Estimated by a model fitted to DFT

compound; space group; case; functional; result
bixbyite In₂O₃; -; N dopant on an O site adjacent to a Sc dopant on an In site; surrogate hybrid DFT (HSE06); association energy for N_O× + Sc_In× ⇌ (N_O-Sc_In)× (positive if bound) -0.06 eV
zinc-blende GaAs; F-43m; interstitial Co next to interstitial Cr; estimated hybrid DFT (HSE06); association energy for Coᵢ• + Crᵢ• ⇌ (Coᵢ-Crᵢ)•• (positive if bound) -0.06 eV
anatase TiO₂; -; Be dopant on a Ti site adjacent to the Cl interstitial; surrogate hybrid DFT (HSE06); association energy for Fermi level at the host's own trapped hole's level (positive if bound) 0.98 eV
zinc blende SiGe; -; C dopant on a Ge site adjacent to a Sc dopant on a Si site, ordered alloy structure; ML-predicted hybrid DFT (HSE06); association energy for C_Ge× + Sc_Si′ ⇌ (C_Ge-Sc_Si)′ (positive if bound) 0.78 eV
wurtzite GaN; -; Be interstitial adjacent to the F interstitial; ML-estimated hybrid DFT (HSE06); association energy for Beᵢ•• + Fᵢ′ ⇌ (Beᵢ-Fᵢ)• (positive if bound) 1.62 eV
zinc-blende GaSb; F-43m; N on Sb's site next to interstitial Mn; ML-estimated hybrid DFT (HSE06); association energy for N_Sb× + Mnᵢ• ⇌ (N_Sb-Mnᵢ)• (positive if bound) 0.5 eV
diamond (C); -; Be on a lattice site adjacent to the Na interstitial; ML-predicted hybrid DFT (HSE06); association energy for Fermi energy at the valence band edge (positive if bound) 1.71 eV
HfZrO₄; Pc; In dopant on a Hf site adjacent to a Ta dopant on a Hf site, ordered alloy structure; ML-estimated hybrid DFT (HSE06); association energy for Fermi level at the host's own trapped hole's level (positive if bound) -0.03 eV